Within ML-HSE06, sodium uranium iridium oxide (NaUIrO$_5$) [C2/c, No. 15] is found to have a predicted energy band gap of 1.70 eV.

silver scandium fluoride (Ag$_3$ScF$_6$) [P6$_3$22, No. 182] was studied in ML-r2SCAN (remark: without LO-TO splitting), where its maximum zone-center phonon frequency (no LO-TO splitting) equals 520 cm-1.

Within ML-r²SCAN+rVV10, RbNa$_2$Tl$_3$Ag$_2$Br$_{12}$ [Cm, No. 8] is found to have a valence-band hole effective mass of 1.81 m₀.

Zr$_5$N$_4$H [C2/m, No. 12] was studied in ML-r2SCAN, where its predicted energy band gap equals 0.00 eV.

A selenium-for-oxygen substitution in zinc vanadium oxide (Zn$_4$V$_2$O$_9$) [P2$_1$, No. 4] (growth conditions giving the lowest defect formation energy) was studied in ML-r²SCAN with HSE06 band edges (remark: further charges may be stable), where its defect formation energy with E$_F$ halfway between the VBM and CBM equals 1.76 eV.

Lu$_2$Sc$_2$Te$_3$Se$_2$O$_2$(011) surface [P-1, No. 2] was studied in ML-r2SCAN, where its IP equals 5.20 eV.

the junction between BiScO$_3$ and AgNbO$_3$ grown on KTaO$_3$(001) was studied in an ML model of a dielectric-dependent hybrid + SOC (remark: this method failed a lab check), where its CBO (AgNbO$_3$ − BiScO$_3$) equals -1.28 eV.

P-3m1 NiTe2(0001) on Pmn21 Ag3PS4(100) was studied in ML-r²SCAN+rVV10 with HSE06 band edges (remark: this method failed a lab check), where its electron barrier height equals 1.34 eV.

scandium calcium arsenide (Sc$_2$CaAs) [Cmcm, No. 63] was studied in ML-r2SCAN, where its ΔH$_f$ equals -0.80 eV per atom.

Within ML-HSE06, Al on Mg's site in Mg2NbN3 [C2/c] (remark: further charges may be stable) is found to have a (0/+1) defect level above the top of the valence band of 2.26 eV.

Within ML-r2SCAN, a (11-2)-oriented surface of Ti-Ta-Mo compound Ti$_5$Ta$_2$Mo$_5$ [C2/m, No. 12] is found to have an E$_{vac}$ − E$_F$ of 4.59 eV.

monolayer MoSSe (Se side down) on Ti(10-11) was studied in ML-r²SCAN+rVV10, where its work of adhesion W$_{adh}$ for rigid separation equals 2.58 J m⁻².